Fm-3m SrF2(110) on P63/mmc BN(0001) by ML-r2SCAN+rVV10 with HSE06 band edges → valence offset (film less substrate) -2.00 eV